Surrogate-model predictions for real and hypothetical materials (not first-principles results).

Calculations on InGeBiO5 [#36] with ML-r2SCAN, without spin-orbit coupling, over all directions yield an effective mass of electrons of 0.52 m0.